Surrogate-model predictions (not calculations)

an ML model of the study of a defect (r²SCAN, against HSE06's band edges, with one trapped carrier's self-interaction removed) predicts that substitutional Na on the Ni site in liebenbergite (Ni$_2$SiO$_4$) (remark: further charges may be stable) has a defect formation energy (DFE) with E$_F$ at the center of the band gap, under defect-favoring growth conditions of 0.1 eV.